Estimated by a model fitted to DFT

Task: estimate the ML-predicted r²SCAN+rVV10 result for tetragonal PdS(101) covered by fluorite CaF2(110).
Answer: work of separation 0.56 J/m²

Task: estimate the ML-predicted r²SCAN+rVV10 result for TiAl(101) on YVO4(100) (zircon structure) (remark: this method failed a lab check: a work of adhesion's change between two substrates).
Answer: work of separation 1.6 J/m²

Q: What does ML-predicted r²SCAN+rVV10 give for 1T'-MoTe2(001) covered by orthorhombic Cu2GeTe3(101)?
A: The work of separation is 0.46 J/m².

Task: estimate the ML-predicted r²SCAN+rVV10 result for tetragonal BiOBr(001) covered by tetragonal MoO2(100) (remark: this method failed a lab check: work of separation).
Answer: work of separation 0.16 J/m²

Q: What does ML-predicted r²SCAN+rVV10 give for orthorhombic K2PtS2(011) covered by cubic SrMg(110) (remark: this method failed a lab check: work of separation)?
A: The work of separation is 0.77 J/m².

Task: estimate the ML-predicted r²SCAN+rVV10 result for C2/m TaAs2(10-1) on P213 PdGa(100).
Answer: work of separation 1.47 J/m²

Task: estimate the ML-predicted r²SCAN+rVV10 result for rhombohedral GaF3(01-12) covered by bcc Mo(100) (remark: this method failed a lab check: work of separation).
Answer: work of separation 1.61 J/m²

Q: What does ML-predicted r²SCAN+rVV10 give for F-43m SiC(100) on F-43m BN(110)?
A: The work of separation is 2.19 J/m².

Q: What does ML-predicted r²SCAN+rVV10 give for rhombohedral LaAlO3(11-20) covered by cubic AuZn(110) (remark: this method failed a lab check: work of separation)?
A: The work of separation is 1.36 J/m².

Q: What does ML-predicted r²SCAN+rVV10 give for CrB-type VB(111) with a Mo(110) overlayer (remark: this method has passed no lab check, and failed one on pairs that react)?
A: The work of separation is 5.2 J/m².

Q: What does ML-predicted r²SCAN+rVV10 give for trigonal HfS2(0001) covered by cubic ZnS(110)?
A: The work of separation is 0.21 J/m².

Task: estimate the ML-predicted r²SCAN+rVV10 result for R-3m LaCuO2(01-12) on Cmcm BaPdS2(110).
Answer: work of separation 0.88 J/m²

Q: What does ML-predicted r²SCAN+rVV10 give for trigonal MgO2H2(0001) covered by L12 VIr3(111) (remark: this method failed a lab check: work of separation)?
A: The work of separation is 0.55 J/m².

Task: estimate the ML-predicted r²SCAN+rVV10 result for P63mc Ru7B3(0001) on Im-3m Fe(110).
Answer: work of separation 4.99 J/m²

Q: What does ML-predicted r²SCAN+rVV10 give for Fdd2 Y3Ge5(001) on P21/c Pd7Se2(001)?
A: The work of separation is 2.76 J/m².

Task: estimate the ML-predicted r²SCAN+rVV10 result for orthorhombic Ru2Si(001) covered by tetragonal Ir3Si(001).
Answer: work of separation 4.74 J/m²

Q: What does ML-predicted r²SCAN+rVV10 give for tetragonal CuGaSe2(101) covered by tetragonal BaTiO3(110)?
A: The work of separation is 0.72 J/m².

Task: estimate the ML-predicted r²SCAN+rVV10 result for rhombohedral RbNdS2(10-14) covered by delafossite PtCoO2(11-20) (remark: this method failed a lab check: work of separation).
Answer: work of separation 1.24 J/m²

Task: estimate the ML-predicted r²SCAN+rVV10 result for monoclinic MgMoO4(110) covered by β-PbF2(110).
Answer: work of separation 0.45 J/m²

Task: estimate the ML-predicted r²SCAN+rVV10 result for corundum-type Mg4Nb2O9(0001) covered by perovskite Ti3AlC(111) (remark: this method failed a lab check: work of separation).
Answer: work of separation 2.34 J/m²

Q: What does ML-predicted r²SCAN+rVV10 give for orthorhombic OsP2(101) covered by tetragonal BiOF(001)?
A: The work of separation is 0.63 J/m².

Task: estimate the ML-predicted r²SCAN+rVV10 result for half-Heusler YPtSb(100) covered by cubic SrS(100).
Answer: work of separation 0.73 J/m²

Task: estimate the ML-predicted r²SCAN+rVV10 result for orthorhombic ZrPtGe(001) covered by cubic VN(100).
Answer: work of separation 1.73 J/m²

Task: estimate the ML-predicted r²SCAN+rVV10 result for C15 NdPt2(110) covered by cubic Nb3Sn(100).
Answer: work of separation 3.55 J/m²

Task: estimate the ML-predicted r²SCAN+rVV10 result for cubic CdTe(110) covered by cubic HfPdSn(100).
Answer: work of separation 1.24 J/m²

Q: What does ML-predicted r²SCAN+rVV10 give for tetragonal PdS(110) covered by B2 HoRh(110) (remark: this method failed a lab check: work of separation)?
A: The work of separation is 3.02 J/m².

Q: What does ML-predicted r²SCAN+rVV10 give for skutterudite IrAs3(100) covered by zinc-blende ZnTe(100)?
A: The work of separation is 0.77 J/m².

Q: What does ML-predicted r²SCAN+rVV10 give for orthorhombic Rh2S3(001) covered by tetragonal PbTiO3(100)?
A: The work of separation is 0.78 J/m².

Task: estimate the ML-predicted r²SCAN+rVV10 result for PbFCl-type CaHBr(001) covered by hexagonal Mg(10-10) (remark: this method failed a lab check: work of separation).
Answer: work of separation 0.15 J/m²

Q: What does ML-predicted r²SCAN+rVV10 give for Pm-3m CsAu(110) on Pm-3m CsPbBr3(110)?
A: The work of separation is 0.35 J/m².

Q: What does ML-predicted r²SCAN+rVV10 give for cubic KHgF3(100) covered by orthorhombic BaBr2(100)?
A: The work of separation is 1.06 J/m².

Task: estimate the ML-predicted r²SCAN+rVV10 result for cubic FeCo(110) covered by cubic VH2(110).
Answer: work of separation 4.05 J/m²